These calculated values have been blurred a little, so none is exact.

For the V_P defect in zinc-blende indium monophosphide, the (3+/1+) thermodynamic transition level below the conduction band edge at the approximate hybrid DFT (HSE06) level of theory is 0.84 eV.
The ΔEc (Rb2PtC2 relative to HfSe3) obtained with approximate r²SCAN+rVV10 with HSE06 band edges for trigonal Rb2PtC2 (10-10) on monoclinic hafnium triselenide (001) is about 1.64 eV.
For substitutional Se on the As or P site at the In0.5Ga0.5As/InP(001) heterointerface (1.43×10¹⁴ per cm²), the E(dopant in In0.5Ga0.5As) − E(dopant in InP) expected from approximate DFT (r2SCAN) is about 0.08 eV.
For the (V_In + W_In) complex in bixbyite diindium trioxide, the complex binding energy (neutral pair from neutral constituents, isolated defects minus complex) expected from approximate hybrid DFT (HSE06) is 5.36 eV.
If you need the ΔEv (WSi2N4 relative to MgCl2) for the magnesium chloride/WSi2N4 vdW heterojunction (remark: this method failed a lab check: barrier for holes), approximate r²SCAN+rVV10 with HSE06 band edges gives about 2.97 eV.
The approximate DFT (r2SCAN) number for the complex binding energy (O_i′′ + O_i× ⇌ (O_i–O_i)′′, isolated defects minus complex) of the (O_i + O_i) complex in hexagonal lanthanum sesquioxide is 0.09 eV.
The change in electron Schottky barrier height for sample 2 of the Si0.5Ge0.5/amorphous Ti0.50(Si,Ge)0.50 junction with Si replaced by Ga at site 2 of plane 2 (neighbour shell of 1 Ti, 2 Ge and 2 Si), according to approximate r²SCAN (Ansatz, unrelaxed, k points: 4), is about 0.31 eV.
With approximate DFT (r2SCAN), the E_f^vac for Zn migration by the vacancy mechanism in Mo (Im-3m, bcc, on Mo's site, paired with a vacancy of Mo) is about 3.23 eV.
When Cu as an interstitial at the interface of Ge on Si(110) (1.59×10¹⁴ per cm²) (remark: another sort of site lies lower) is treated with approximate hybrid DFT (HSE06), the segregation energy from bulk Ge is -0.37 eV.
Using approximate hybrid DFT (HSE06), we find that the metastable (2-/3-) thermodynamic transition level above the valence band edge for the (O_i + Ga_Al) complex in α-aluminum(III) oxide is 7.9 eV.
With the approximate hybrid DFT (HSE06) functional, the segregation energy from bulk Si for B replacing Ge or Si at the interface between Si0.5Ge0.5 and the Si(110) substrate (1.19×10¹⁴ per cm²) (remark: the alloy is an ordered stand-in) works out to -0.31 eV.
For substitutional Al on the Ga or In site at the In0.5Ga0.5P/GaAs(001) heterointerface (1.56×10¹⁴ per cm²), we find the approximate DFT (r2SCAN) change in the band offsets of In0.5Ga0.5P relative to GaAs to be 0.0 eV.
